| compound | symmetry | theory | m_h* [m_e] |
|---|---|---|---|
| trigonal Cl12Cs3InMn3 | P3m1, No. 156 | ML-r2SCAN+U+rVV10 | 6.1 |
| orthorhombic FO12Ta5 | Pmma, No. 51 | ML-r²SCAN | 2.74 |
| monoclinic Ac3Cr2LiO9 | Cc, No. 9 | ML-r2SCAN+U | 9.2 |
| orthorhombic FeMoNa2S4 | Fddd, No. 70 | ML-r2SCAN+rVV10 | 2.13 |
| orthorhombic PdSc2Se4Sr | Cmcm, No. 63 | ML-r²SCAN | 0.65 |
| cubic potassium bromoplatinate (K2PtBr6) | Fm-3m, No. 225 | ML-r2SCAN+rVV10 | 1.73 |
| ZnFe3V2(PO4)6 | P2 | ML-r2SCAN+U | 22.2 |
| hexagonal EuNa3O7Si2 | P63/mmc, No. 194 | ML-r²SCAN | 6.6 |